Estimates for ideal, clean interfaces

ML-r2SCAN+rVV10 gives Fm-3m LaMg3(110) on Im-3 CoSb3(110) (remark: this method failed a lab check: work of separation) a work of separation of 2.11 J/m².

ML-r2SCAN+rVV10 predicts that orthorhombic GeS(100) covered by hexagonal close-packed Lu(0001) (remark: this method failed a lab check: work of separation) has a work of separation of 2.28 J/m².

ML-r2SCAN+rVV10 predicts that tetragonal InGaP₂(100) [zincblende (110)] covered by rhombohedral Pd₂₀Te₇(011̄2) (remark: this method failed a lab check: work of separation) has a work of separation of 1.77 J/m².

ML-r2SCAN+rVV10 gives body-centered cubic Nb(110) covered by CsCl-type ErMg(100) a work of separation of 2.88 J/m².

ML-r2SCAN+rVV10 predicts that Pmmm KAuO2(010) on Fmmm Rb2P3(111) has a work of separation of 0.31 J/m².

ML-r2SCAN+rVV10 gives wurtz-stannite AgCd₂GaS₄(010) covered by orthorhombic Pd₃Te₂(110) (remark: this method failed a lab check: work of separation) a work of separation of 0.97 J/m².

ML-r2SCAN+rVV10 predicts that cubic ScPt₃(100) covered by α-W(110) has a work of separation of 5.15 J/m².

ML-r2SCAN+rVV10 predicts that trigonal SrMg₂As₂(0001) covered by cubic NbC(100) (remark: this method failed a lab check: work of separation) has a work of separation of 0.93 J/m².

ML-r2SCAN+rVV10 gives trigonal Ge₂Sb₂Te₅(0001) covered by rhombohedral BaGeF₆(112̄0) a work of separation of 0.19 J/m².

ML-r2SCAN+rVV10 predicts that Y(0001) on TaC(110) (rock salt structure) (remark: this method has passed no lab check, and failed one on pairs that react) has a work of separation of 4.65 J/m².

ML-r2SCAN+rVV10 gives hexagonal Cr₂AlC(0001) covered by cubic ScAl₃(111) a work of separation of 4.72 J/m².

ML-r2SCAN+rVV10 gives tetragonal Cr₅B₃(112) covered by B32 LiGa(111) a work of separation of 2.67 J/m².